compound; functional; remark; formation energy [eV/atom]
amorphous Hf0.75Zr0.18Ba0.07O1.93; ML-r2SCAN+rVV10; a learned potential made the glass; -3.7